To the reader: each result here is what a machine-learned model estimates the named functional would give, not a calculation or measurement. Some random noise has been added.

What does surrogate r²SCAN give for the relaxed separation work (lower of the values for leaving the impurity on the film or on the substrate) of In(101) on tetragonal zirconia-type ZrO2(101) with N at an areal density of 7.0 nm^-2 where the two meet (remark: not checked against measurements)? 0.0 J m⁻².
Modelling the Re(0001)/TiC(110) junction incorporating H at 10.6 atoms per nm² (remark: not checked against measurements) with surrogate r²SCAN, one finds that the relaxed work of separation (cost per unit area of detaching the film, with the impurity on the more favourable face) is 3.3 J m⁻².
The surrogate HSE06 data give the pairing energy (neutral pair from neutral constituents, energy cost of separating the pair) for Sn_Ge-Scᵢ in rutile germanium dioxide (P4₂/mnm, No. 136) as 0.5 eV.
We report the surrogate r²SCAN best-site segregation energy for the Cr interstitial at the junction of Cd and Si(111) (remark: an idealized interface) as about -0.65 eV.
For reference, the surrogate r²SCAN segregation energy per dopant atom for Sn on the Si sublattice at the SiGe(100) face beneath a layer of NiGe (MnP type) (remark: an idealized interface) is -0.22 eV.
Property: complex binding energy (neutral pair from neutral constituents, energy released on pairing); system: the Au–Nb complex (Au_Ge–Nb_Si) in zinc-blende Si0.5Ge0.5 (an ordered alloy); surrogate HSE06 value: about 1.50 eV.
Note that the surrogate r²SCAN dopant segregation energy for substitutional C on the Si site where Pt2Si meets SiGe(100) (remark: an idealized interface) is 1.3 eV.
System: Sb on the Si sublattice at the interface that Si(100) forms with Lu5Si3 (remark: an idealized interface); functional: surrogate r²SCAN; interfacial segregation energy (energy at the preferred interface site, taking the semiconductor interior as zero): -0.6 eV.
Surrogate HSE06 puts the E_bind (> 0 is attractive) for neutral pair from neutral constituents for a substitutional In impurity at the Si site neighboring a Pt interstitial in zinc-blende Si₀.₅Ge₀.₅ (F4̄3m, an ordered alloy) at 1.0 eV.
This section concerns interstitial S located at the Si(110)/YZn3 boundary (remark: an idealized interface), whose dopant segregation energy in surrogate r²SCAN is -3.11 eV.
The surrogate HSE06 prediction for the binding energy (positive if they attract) (between neutral defects) of Bi on Ge's site next to interstitial Pt in rutile GeO2 (P42/mnm) is 0.31 eV.
